Approximate values: calculated results with some random noise added.

Note that the approximate r²SCAN+rVV10 with HSE06 band edges valence-band offset (ZrS2 minus Bi2Te3) for Bi2Te3 on ZrS2 (remark: this method failed a lab check: barrier for holes) is about -1.31 eV.
According to approximate DFT-HSE06, the charge-state transition level (2+/0) referenced to the VBM for a carbon-for-oxygen substitution paired with an aluminum-for-gallium substitution in beta-Ga2O3 (remark: Al_Ga–C_O(+2) has rearranged away from the named sites; the host may rearrange around Al_Ga–C_O(+2)) equals 2.7 eV.
The table lists the approximate HSE06+SOC valence-band offset (Al0.1875Ga0.8125As0.3125P0.6875 minus GaP) for the Al0.1875Ga0.8125As0.3125P0.6875/GaP heterojunction on GaP(001) as about 0.07 eV.
[approximate DFT-r2SCAN] The charge-state transition level (2+/+) referenced to the VBM for a tungsten-for-indium substitution in monoclinic InGaZnO4 (P2/m, ordered arrangement of the alloy atoms) is 1.8 eV.
In this work, the segregation energy per defect for a Σ11(332) grain boundary in Mo with O in hole 2 and O in hole 3 and O for its roomy atom at the approximate r²SCAN (Ansatz, relaxing) level is about -2.27 eV.
For a carbon self-interstitial paired with a phosphorus-for-silicon substitution in 4H-SiC, approximate DFT-r2SCAN gives the E_bind ((P_Si-C_i) (q = +1) from P_Si (q = +1) + C_i (q = 0), positive means attraction) as about 0.4 eV.
We consider an interstitial hydrogen atom paired with an aluminum-for-zirconium substitution in monoclinic ordered Hf0.5Zr0.5O2 (Pc, ordered arrangement of the alloy atoms), for which the approximate PBE0 E_bind ((Al_Zr-H_i) (q = +1) from Al_Zr (q = 0) + H_i (q = +1), positive means attraction) is 0.46 eV.
Approximate DFT-r2SCAN predicts the unrelaxed interfacial separation energy per unit area for ZrO2 with a crystalline MoVN2 overlayer (remark: a learned potential made the glass) to be about 2.47 J/m2.
This section concerns migration of the Y_Al–V_Al pair in θ-Al2O3 (3- charge state), whose migration energy along [0 1 0] in approximate DFT-r2SCAN is about 2.84 eV.
The short answer is that the approximate DFT-HSE06 E_bind ((P_Ge-V_Si) (q = -1) from P_Ge (q = +1) + V_Si (q = -2), positive means attraction) for the silicon vacancy paired with a phosphorus-for-germanium substitution in zincblende Si0.5Ge0.5 (ordered arrangement of the alloy atoms) is 1.21 eV.
The approximate DFT-r2SCAN result for the 3D migration energy barrier Em of O migration by the interstitial mechanism in ZnS (F-43m, zinc-blende, charge 0) is 1.20 eV.
The table lists the approximate PBE0 charge-state transition level (4-/5-) under the CBM for Nb on Hf's site next to a vacancy of Hf in monoclinic HfO2 (P21/c) (remark: Nb_Hf–v_Hf(-4) may not be converged; Nb_Hf–v_Hf(-5) may not be converged; Nb_Hf–v_Hf can rearrange into a lower defect; at or just beyond a band edge in HSE06) as about 0.63 eV.
Q: What is the approximate r²SCAN+rVV10 with HSE06 band edges conduction-band offset (Rb2ZnCl4 minus SiGe) for Rb2ZnCl4(001) [Pnma] on a SiGe(110) [F-43m] substrate? A: about 0.47 eV.
Entry for substitutional Sn on Ge or Si sites at the Si0.75Ge0.25/Si(110) interface (0.6·10¹⁴ at./cm²) (remark: the alloy is an ordered stand-in): approximate DFT-r2SCAN energy of segregation to the interface from within Si0.75Ge0.25 = -0.05 eV.
